formula	symmetry	system	functional	E_surf [J m-2]
sodium platinum selenide (NaPt2Se3)	P6_3mc, #186	(10-10) surface	ML-r²SCAN	0.54
ZnSnS3	P321	(10-10) surface	ML-r²SCAN	0.32
TiAlYBaO6 (1 1 -1)	Cm, #8	-	ML-r²SCAN	1.21
intermetallic SrFeIr2 (1 1 2)	P4/mmm, #123	-	ML-r²SCAN	1.08